A fitted model's guesses for possibly hypothetical materials (not simulated directly)

[ML-r2SCAN] La2YGe2 [C2/m]: ħω_p = 1.4 eV
[ML-r2SCAN] WMn2B4 [Imm2]: ħω_p = 4.2 eV
[ML-r2SCAN] tetragonal InCuCaGe2 [I-4m2]: ħω_p = 3.6 eV
[ML-r2SCAN] cubic W2NbTa [Fm-3m]: ħω_p = 8.3 eV
[ML-r2SCAN] Sc4RhCu3 [Pmmm]: ħω_p = 5.0 eV
[ML-r2SCAN] cubic Ni20Co3B6 [Fm-3m]: ħω_p = 2.8 eV
[ML-r2SCAN] orthorhombic Th2SbP6Au6 [Pmmm]: ħω_p = 2.6 eV
[ML-r2SCAN] monoclinic Ga2RuPd8 [C2/m]: ħω_p = 3.3 eV